## amorphous W71N29 oxynitride with 8% N
ML-DFT (r2SCAN) results
remark: a learned potential made the glass
static dielectric constant ε0: 13

## a-W0.7Zr0.21Ta0.09O2.75
ML-DFT (r2SCAN) results
remark: a learned potential made the glass
static dielectric constant ε0: 12

## a-In0.48Ti0.42Zn0.1O1.66
ML-DFT (r2SCAN) results
remark: a learned potential made the glass
static dielectric constant ε0: 21

## a-Te0.39S0.31Sb0.24Ge0.06
ML-DFT (r2SCAN) results
remark: a learned potential made the glass
static dielectric constant ε0: 28

## a-Ti0.42Si0.3Ta0.15Nb0.13O2.14
ML-DFT (r2SCAN) results
remark: a learned potential made the glass
static dielectric constant ε0: 14

## a-Ga0.53Sr0.38Si0.09O1.35
ML-DFT (r2SCAN) results
remark: a learned potential made the glass
static dielectric constant ε0: 11

## amorphous Si73B27 oxynitride with 45% N
ML-DFT (r2SCAN) results
remark: a learned potential made the glass
static dielectric constant ε0: 5.3

## a-As0.4Se0.38Ge0.16P0.06
ML-DFT (r2SCAN) results
remark: a learned potential made the glass
static dielectric constant ε0: 12

## amorphous Nb95Hf5 oxide
ML-DFT (r2SCAN) results
remark: a learned potential made the glass
static dielectric constant ε0: 24

## amorphous lanthanum silicon aluminum tantalum oxynitride (La0.57Si0.2Al0.13Ta0.1O1.195N0.337)
ML-DFT (r2SCAN) results
remark: a learned potential made the glass
static dielectric constant ε0: 20

## amorphous Nb84Ta16 oxide
ML-DFT (r2SCAN) results
remark: a learned potential made the glass
static dielectric constant ε0: 24

## a-Ti0.81La0.19O1.91
ML-DFT (r2SCAN) results
remark: a learned potential made the glass
static dielectric constant ε0: 30

## a-Se0.53Ga0.25As0.22
ML-DFT (r2SCAN) results
remark: a learned potential made the glass
static dielectric constant ε0: 12

## amorphous Zn51Sn28Fe21 oxide
ML-DFT (r2SCAN) results
remark: a learned potential made the glass
static dielectric constant ε0: 14

## amorphous Li59Si35Ti6 oxide
ML-DFT (r2SCAN) results
remark: a learned potential made the glass
static dielectric constant ε0: 7.4

## amorphous Ta31La26Si22Ti21 oxide
ML-DFT (r2SCAN) results
remark: a learned potential made the glass
static dielectric constant ε0: 17

## amorphous hafnium zirconium oxide (Zr/(Hf+Zr) = 0.41)
ML-DFT (r2SCAN) results
remark: a learned potential made the glass
static dielectric constant ε0: 21

## a-Si0.91Zr0.05B0.04O1.98
ML-DFT (r2SCAN) results
remark: a learned potential made the glass
static dielectric constant ε0: 4.1

## a-Ga0.48Sn0.25Zn0.21In0.06O1.52
ML-DFT (r2SCAN) results
remark: a learned potential made the glass
static dielectric constant ε0: 13

## amorphous Si55Zr19Ca18B8 oxynitride with 34% N
ML-DFT (r2SCAN) results
remark: a learned potential made the glass
static dielectric constant ε0: 10

## a-Hf0.47Nb0.22Si0.21Ge0.1O2.11
ML-DFT (r2SCAN) results
remark: a learned potential made the glass
static dielectric constant ε0: 13

## a-Nb0.62Hf0.27Si0.11O2.31
ML-DFT (r2SCAN) results
remark: a learned potential made the glass
static dielectric constant ε0: 18

## a-Se0.74Te0.14As0.07Ge0.05
ML-DFT (r2SCAN) results
remark: a learned potential made the glass
static dielectric constant ε0: 12

## amorphous W oxynitride with 46% N
ML-DFT (r2SCAN) results
remark: a learned potential made the glass
static dielectric constant ε0: 18